Surrogate-model predictions

Within surrogate r2SCAN+rVV10, P4/nmm BiOI(001) on Pm-3m CsBr(110) is found to have a W_sep of 0.22 J/m2. I4/mmm TiH2(112) on I41md TaAs(001) was studied in surrogate r2SCAN+rVV10, where its W_sep equals 3.13 J/m2.